Estimated by a model fitted to DFT

compound, space group, system, theory, remark, result
zinc-blende AlAs, F-43m, interstitial F directly beside C occupying one As site, ML-estimated HSE06, -, binding energy when E_F lies at the valence band's top 0.92 eV
α-quartz SiO2, -, Na at a site normally held by Si directly beside the I_O substitutional defect, estimated HSE06, -, binding energy of the complex formed via I_O(+1) + Na_Si(+1) → I_O–Na_Si(+2) 5.32 eV
C, Fd-3m, "Cl at a C site paired with an extra, interstitial H atom", surrogate HSE06, shallow levels aren't counted, transition level above valence band (0/-1) 5.07 eV
monoclinic ZrO2, -, Zn in interstitial configuration carrying total charge +2, surrogate HSE06, -, energy barrier for diffusion (excluding formation) 2.11 eV
α-Al2O3, R-3c, complex of B in place of one Al atom and Cd replacing an Al atom, estimated HSE06, shallow levels aren't counted, transition level above valence band (0/-1) 1.47 eV
germanium, -, one Sn atom in place of a host Ge atom in the first coordination shell of the Na interstitial, ML-HSE06, -, Fermi-level-dependent binding energy at the conduction band's bottom 0.04 eV
monoclinic HfO2, P21/c, Al_Hf-O_i pair, ML-predicted HSE06, -, binding energy for all-neutral constituents 1.27 eV
h-BN, -, Li_i interstitial beside phosphorus at a nitrogen site, ML-estimated HSE06, -, binding energy associated with P_N(0) + Li_i(+1) → P_N–Li_i(+1) 0.31 eV
Si, Fd-3m, "W(Si) diffusing via V(Si) [0], diamond-cubic", estimated r2SCAN, -, migration barrier 2.19 eV
YOF, -, "substitutional Be on the Y sublattice diffusing with a Y vacancy, q = -4, rhombohedral", ML-HSE06, -, diffusion barrier 2.47 eV
ceria (CeO2), -, first-neighbour pair formed by one Sc atom in place of a host Ce atom and the Cu-on-Ce substitution, ML-estimated HSE06, -, binding energy for Cu_Ce(0) + Sc_Ce(-1) → Cu_Ce–Sc_Ce(-1) 0.77 eV
wurtzite AlN, -, Ba on Al's site next to Mn on Al's site, ML-HSE06, -, binding energy with pair and constituents neutral 1.03 eV
4H-SiC, -, Sn on C's site next to interstitial Ni, ML-HSE06, -, binding energy (positive if they attract) (Sn_C(0) + Ni_i(-1) → Sn_C–Ni_i(-1)) 0.42 eV
bixbyite Y2O3, -, complex of an Al_Y substitution and substitutional Mg on the Y sublattice, ML-predicted HSE06, -, binding energy (attraction positive) for Al_Y(0) + Mg_Y(-1) → Al_Y–Mg_Y(-1) 0.21 eV
wurtzite GaN, P63mc, "extra, interstitial manganese atom beside a hydrogen atom at an interstitial site", ML-estimated HSE06, shallow levels aren't counted, "+1/0 level, VBM-referenced 2.71 eV"
HfZrO4, Pc, "F_i interstitial beside magnesium replacing a zirconium atom, an ordered alloy", surrogate HSE06, -, binding energy (positive if they attract) (Mg_Zr(-1) + F_i(0) → Mg_Zr–F_i(-1)) 1.39 eV
zinc-blende InP, -, complex of rhenium at an indium site and a fluorine atom at an interstitial site, estimated HSE06, -, association energy for Re_In(+2) + F_i(-1) → Re_In–F_i(+1) 0.77 eV
Si2N2O, Cmc21, nearest-neighbour pair of Be substituting for Si and Ti on the Si sublattice, ML-predicted HSE06, -, energy gain upon Be_Si(+1) + Ti_Si(0) → Be_Si–Ti_Si(+1) 0.5 eV
cubic Sc2O3, Ia-3, N at a site normally held by O and the B_Sc substitutional defect on neighbouring sites, ML-HSE06, shallow levels aren't counted, +4/+3 thermodynamic level below the CBM 4.54 eV
"zircon, ZrSiO4", -, mobile interstitial Ge carrying total charge +2, ML-HSE06, -, hopping barrier for long-range diffusion 0.86 eV
zinc-blende BAs, -, Re_B substitutional defect directly beside Lu substituting for B, ML-estimated HSE06, -, E_B (neutral) 0.17 eV
zinc-blende ZnTe, -, fluorine on the tellurium site next to a vacancy on the zinc site, surrogate HSE06, shallow levels aren't counted, transition level above valence band (0/-1) 0.2 eV
hexagonal MoS2, P6_3/mmc, "interstitial vanadium diffusion, bulk 2H, q=+3", estimated HSE06, -, migration barrier 1.29 eV
"SiGe, ordered as zinc blende (the real alloy is random)", -, P on the Ge site paired with a Sc atom occupying a Ge site, surrogate HSE06, -, complex binding energy for total charge 0 0.46 eV
HfSiO4, I41/amd, one Sb atom in place of a host Si atom in the first coordination shell of a single Re atom replacing Si, ML-HSE06, shallow levels aren't counted, transition level below conduction band (-3/-4) 0.28 eV
β-Ga2O3, -, Sn_Ga-Ga_i complex, ML-estimated HSE06, shallow levels aren't counted, ε(+2/0) above the valence band maximum 4.18 eV
zinc-blende GaAs, -, "complex of a Ti atom occupying a Ga site and an extra, interstitial Cl atom", estimated HSE06, -, binding energy of the complex formed via Ti_Ga(+1) + Cl_i(+1) → Ti_Ga–Cl_i(+2) 0.14 eV
rutile GeO2, -, W_Ge-Zr_Ge complex, ML-estimated HSE06, shallow levels aren't counted, thermodynamic +2/+1 level above the valence band 2.62 eV
bixbyite In2O3, -, tellurium atom occupying an oxygen site beside substitutional manganese on the indium sublattice, ML-HSE06, -, stabilization energy of the pair in Mn_In(+2) + Te_O(+4) → Mn_In–Te_O(+6) -0.32 eV
tetragonal SrTiO3, -, nearest-neighbor pair of interstitial Mn and substitutional F on the O sublattice, ML-estimated HSE06, shallow levels aren't counted, "+2/+1 level, VBM-referenced 2.69 eV"
wurtzite ZnO, -, complex of one Li atom in place of a host Zn atom and a single Hf atom replacing Zn at nearest-neighbour separation, ML-estimated HSE06, -, association energy for Hf_Zn(+2) + Li_Zn(-1) → Hf_Zn–Li_Zn(+1) 1.11 eV
cuprite Cu2O, -, nearest-neighbour configuration of a single S atom replacing O and Zr at a site normally held by Cu, ML-estimated HSE06, shallow levels aren't counted, transition level for 0/-1 relative to the VBM 1.94 eV